# Predictions of a model fitted to DFT for materials that may not exist

Q: What does ML-r2SCAN give for Sr₂TiO₄ (102) (space group P2₁/c) (from the bulk band edges)?
A: The E_vac − E_VBM is 5.77 eV.

Task: estimate the ML-r2SCAN result for ScGaO₃ (101̄0) (space group P6₃cm) (from the bulk band edges).
Answer: E_vac − E_VBM 6.34 eV

Q: What does ML-HSE06 give for CaMn₃TeAu₂O₁₁ (0001) (space group P3̄1c) (from the bulk band edges)?
A: The E_vac − E_VBM is 6.15 eV.

Task: estimate the ML-r²SCAN+U result for the (10-11) surface of NiTi11O24 (space group R32) (from the bulk band edges).
Answer: E_vac − E_VBM 7.60 eV

Q: What does ML-HSE06 give for Y₂ZnGeO₆ (100) (space group I4₁/a) (from the bulk band edges)?
A: The E_vac − E_VBM is 7.42 eV.

Q: What does ML-r²SCAN+rVV10 give for the (0001) surface of TiAs2O6F2 (space group P-3m1) (from the bulk band edges)?
A: The E_vac − E_VBM is 8.91 eV.

Q: What does ML-HSE06 give for KV₂SbO₈ (001) (space group C2/c) (from the bulk band edges)?
A: The E_vac − E_VBM is 7.90 eV.

Task: estimate the ML-r2SCAN result for Li₃ScAs₂ (011̄2) (space group P3̄m1) (from the bulk band edges).
Answer: E_vac − E_VBM 3.77 eV

Q: What does ML-r²SCAN+rVV10 give for Y₂Te₃ (013) (space group Fddd) (from the bulk band edges)?
A: The E_vac − E_VBM is 5.13 eV.

Task: estimate the ML-HSE06 result for the (032) facet of valentinite (Sb₂O₃) (from the bulk band edges).
Answer: E_vac − E_VBM 5.82 eV

Q: What does ML-r2SCAN give for Cr₇ThTiSn₈As₇O₄₈ (101) (space group C2) (from the bulk band edges)?
A: The E_vac − E_VBM is 6.66 eV.

Q: What does ML-HSE06 give for Mg₂Cd₂Hg₄SbAuS₁₀ (100) (space group C2) (from the bulk band edges)?
A: The E_vac − E_VBM is 6.05 eV.

Task: estimate the ML-HSE06 result for NaHS₃ (001) (space group P1̄) (from the bulk band edges).
Answer: E_vac − E_VBM 5.59 eV

Task: estimate the ML-HSE06 result for the (110) surface of Ga4SiSb2Te (space group I-42m) (from the bulk band edges).
Answer: E_vac − E_VBM 4.97 eV

Q: What does ML-HSE06 give for CaY₂Te₄ (311) (space group C2/m) (from the bulk band edges)?
A: The E_vac − E_VBM is 5.37 eV.

Task: estimate the ML-r2SCAN result for ordered Ba₀.₈Ca₀.₂ZrO₃ (111) (space group P4/m) (from the bulk band edges).
Answer: E_vac − E_VBM 5.26 eV